- monoclinic NiNb3O7N (Cm): ML-HSE magnetic moment 0.001 μB per atom
- orthorhombic ordered Sc3.5Al1.5N (Cmmm): ML-r²SCAN magnetic moment 0.001 μB per atom
- orthorhombic C12Li16CoNb2O8 (Imm2): ML-r2SCAN+rVV10 magnetic moment 0.001 μB per atom
- orthorhombic Pb3MnCl8 (C222): ML-r2SCAN+U+rVV10 magnetic moment 0.098 μB per atom
- rhombohedral In6NiAl (R3m): ML-r²SCAN magnetic moment 0.000 μB per atom
- monoclinic Zr36GeO36 (Cm): ML-GGA-PBEsol magnetic moment 0.000 μB per atom
- trigonal TeO3 (P-3): ML-HSE magnetic moment 0.000 μB per atom
- tetragonal WMn4Al3 (P4/mmm): ML-r²SCAN magnetic moment 0.084 μB per atom
- triclinic YRu2IrSi2 (P1): ML-r²SCAN magnetic moment 0.000 μB per atom
- NbCoIn (P-62m): ML-r²SCAN magnetic moment 0.001 μB per atom
- rhombohedral Sr3Al7Ga3Ag (R32): ML-GGA-PBEsol magnetic moment 0.000 μB per atom
- monoclinic K2CrHf2S6 (C2/m): ML-r²SCAN magnetic moment 0.001 μB per atom
- triclinic PbWTe3 (P-1): ML-r2SCAN+rVV10 magnetic moment 0.000 μB per atom
- tetragonal YCdRh2O8 (I-4m2): ML-r2SCAN+U magnetic moment 0.001 μB per atom
- rhombohedral Ca2CuNbCl6 (R-3m): ML-r2SCAN+U magnetic moment 0.001 μB per atom
- rhombohedral PtRhAg2ZnAl3 (R3m): ML-r²SCAN magnetic moment 0.000 μB per atom
- orthorhombic Hf7K2S2 (Imm2): ML-r²SCAN magnetic moment 0.000 μB per atom
- C14H11CrNO2 (P-1): ML-r2SCAN+rVV10 magnetic moment 0.000 μB per atom
- WRe3O (P-3m1): ML-r²SCAN magnetic moment 0.000 μB per atom
- monoclinic Li3RuO4 (P2/c): ML-r²SCAN magnetic moment 0.000 μB per atom
- trigonal Sr4Nb2O9 (P321): ML-HSE magnetic moment 0.000 μB per atom
- tetragonal Al4Zn9Ga12Fe4Pd3 (P-42m): ML-r²SCAN magnetic moment 0.000 μB per atom
- rhombohedral Cr2CSb (R-3m): ML-r²SCAN magnetic moment 0.000 μB per atom
- CsPuO4 (I4/mmm): ML-r2SCAN+U magnetic moment 0.000 μB per atom